A fitted model's guesses for materials that may not exist:

ML-HSE06 predicts that a F vacancy defect in CaSb₂F₁₂ (space group P2₁) (remark: further charges may be stable) has a (0/-) acceptor level above the valence band of 5.46 eV. ML-r²SCAN with HSE06 band edges gives N on O's site in YScO3 (space group P63cm) (remark: further charges may be stable) a (0/-) acceptor level above the valence band of 2.04 eV. ML-HSE06 predicts that a La vacancy defect in La₂Se₃O₉ (space group Pnma) (remark: further charges may be stable) has a (0/-) acceptor level above the valence band of 1.05 eV. ML-DD-RSH-CAM gives an Ag vacancy defect in ZnNaAgGeS₄ (space group I4̄) (remark: further charges may be stable) a (0/-) acceptor level above the valence band of 0.45 eV.